Machine-learning estimates, not calculations

estimated r2SCAN predicts that Co atom at an interstitial site, q = +2 in 3C-SiC has an energy barrier for diffusion (excluding formation) of 2.43 eV. ML-estimated HSE06 gives the first-neighbour pair formed by the N_i defect and N substituting for O in baddeleyite-type HfO2 an energy lowering upon pairing, N_O(-1) + N_i(+1) → N_O–N_i(0) of 1.54 eV. ML-estimated HSE06 gives a nearest-neighbor pair of a Li atom occupying an Al site and a Ga_Al substitution in theta-Al2O3 (C2/m) a binding energy (positive if they attract) (between neutral defects) of -0.05 eV. ML-estimated HSE06 gives the In_Zr-S_O pair in monoclinic ZrO2 a binding energy (positive if they attract) (Fermi level at the host's own trapped hole's level) of 1.25 eV. surrogate HSE06 predicts that substitutional lanthanum on the gallium sublattice beside potassium on the gallium site in β-Ga2O3 (C2/m) (remark: shallow levels aren't counted) has a +1/0 level below the conduction band minimum of 3.5 eV. ML-predicted HSE06 predicts that the 1NN complex of an extra Fe atom between lattice sites with the Ag-on-Si substitution in silicon (remark: shallow levels aren't counted) has a 0/-1 charge-state transition energy above the VBM of 0.71 eV.